Values estimated by a neural network for possibly hypothetical materials (not simulated directly):

compound  symmetry  method  surface energy γ [J/m2]
In3Ag5Te10S8 (110) surface  Pm  ML-r2SCAN+rVV10  0.32
BaCu3S3 (221) surface  Pm-3n  ML-r2SCAN+rVV10  0.57